Estimated by a model fitted to DFT

1. NiAl (110) (Pm-3m)/BaAl2O4 (0001) (P6_322) interface: ML-r2SCAN+rVV10 (remark: this method failed a lab check: work of separation) work per unit area to separate the interface into two free surfaces 1.29 J m-2
2. Zr (10-10) (P6_3/mmc)/Sr3As4 (010) (Fdd2) interface: ML-r2SCAN+rVV10 (remark: this method failed a lab check: work of separation) work per unit area to separate the interface into two free surfaces 2.37 J m-2
3. WN (10-10) (P-6m2)/ZnIn2Te4 (001) (I-4) interface: ML-r2SCAN+rVV10 (remark: this method failed a lab check: work of separation) work per unit area to separate the interface into two free surfaces 0.42 J m-2
4. Ti5Si3 (10-10) (P6_3/mcm)/MgIn2S4 (100) (Fd-3m) interface: ML-r2SCAN+rVV10 (remark: this method failed a lab check: work of separation) work per unit area to separate the interface into two free surfaces 2.28 J m-2
5. P4/mmm FePt(001) on Pm-3m ErMg(100): ML-r2SCAN+rVV10 work per unit area to separate the interface into two free surfaces 3.85 J m-2
6. TiRu (110) (Pm-3m)/CdP2 (100) (Pna2_1) interface: ML-r2SCAN+rVV10 (remark: this method failed a lab check: work of separation) work per unit area to separate the interface into two free surfaces 2.21 J m-2
7. Cu (110) (Fm-3m)/Mo2N (001) (I4_1/amd) interface: ML-r2SCAN+rVV10 work per unit area to separate the interface into two free surfaces 2.93 J m-2
8. P-3m1 Ni2In3(10-10) on Pm-3m NbO(100): ML-r2SCAN+rVV10 work per unit area to separate the interface into two free surfaces 2.92 J m-2
9. V3B2 (110) (P4/mbm)/Sr2Si (001) (Pnma) interface: ML-r2SCAN+rVV10 (remark: this method failed a lab check: work of separation) work per unit area to separate the interface into two free surfaces 2.45 J m-2
10. CoGa (111) (Pm-3m)/LuIr2 (111) (Fd-3m) interface: ML-r2SCAN+rVV10 work per unit area to separate the interface into two free surfaces 4.02 J m-2
11. Nb3Sn (110) (Pm-3n)/InTe (100) (Fm-3m) interface: ML-r2SCAN+rVV10 work per unit area to separate the interface into two free surfaces 2.59 J m-2
12. TiN (100) (Fm-3m)/HfGe2 (010) (Cmcm) interface: ML-r2SCAN+rVV10 work per unit area to separate the interface into two free surfaces 1.63 J m-2
13. LuRh2 (110) (Fd-3m)/TaN (10-10) (P-6m2) interface: ML-r2SCAN+rVV10 work per unit area to separate the interface into two free surfaces 2.86 J m-2
14. Mo2B (101)–AgMg (110) interface: ML-r2SCAN+rVV10 (remark: this method has passed no lab check, and failed one on pairs that react) reversible work per unit area to separate the interface into two free surfaces 2.79 J m-2
15. Pnma Ni3B(010) on R-3 ZnGeO3(0001): ML-r2SCAN+rVV10 (remark: this method failed a lab check: work of separation) work per unit area to separate the interface into two free surfaces 2.39 J m-2
16. ZrMo2 (111) (Fd-3m)/Mg (0001) (P6_3/mmc) interface: ML-r2SCAN+rVV10 work per unit area to separate the interface into two free surfaces 3.24 J m-2
17. Pd-terminated PdCoO2 (0001)–Al3Sc (111) interface: ML-r2SCAN+rVV10 (remark: this method has passed no lab check, and failed one on pairs that react) reversible work per unit area to separate the interface into two free surfaces 5.17 J m-2
18. Nb3Au (110) (Pm-3n)/ScB12 (110) (Fm-3m) interface: ML-r2SCAN+rVV10 work per unit area to separate the interface into two free surfaces 5.75 J m-2
19. TaN (11-20) (P-62m)/ZnS (110) (F-43m) interface: ML-r2SCAN+rVV10 (remark: this method failed a lab check: work of separation) work per unit area to separate the interface into two free surfaces 0.35 J m-2
20. Ti5Si3 (10-11) (P6_3/mcm)/Pd3Te2 (010) (Cmcm) interface: ML-r2SCAN+rVV10 work per unit area to separate the interface into two free surfaces 3.47 J m-2
21. PbF2 (111)–Ce (111) interface: ML-r2SCAN+rVV10 (remark: this method failed a lab check: a work of adhesion's change between two substrates) reversible work per unit area to separate the interface into two free surfaces 1.7 J m-2
22. SrMoO4 (001)–Nb (110) interface: ML-r2SCAN+rVV10 (remark: this method failed a lab check: a work of adhesion's change between two substrates) reversible work per unit area to separate the interface into two free surfaces 1.88 J m-2
23. LaRh (001) (Cmcm)/AlAs (110) (F-43m) interface: ML-r2SCAN+rVV10 (remark: this method failed a lab check: work of separation) work per unit area to separate the interface into two free surfaces 1.99 J m-2
24. Pbcn V2C(110) on I23 Bi12SiO20(110): ML-r2SCAN+rVV10 (remark: this method failed a lab check: work of separation) work per unit area to separate the interface into two free surfaces 3.55 J m-2